Estimated by a model fitted to DFT

When hexagonal NbSi2(10-10) with a tetragonal FePt(101) overlayer is calculated with ML-r²SCAN+rVV10, the work of separation (WoS) is 3.6 J/m².

When hexagonal K3P(10-10) with a Ruddlesden-Popper Ca3Ti2O7(110) overlayer is calculated with ML-r²SCAN+rVV10, the work of separation (WoS) is 0.9 J/m².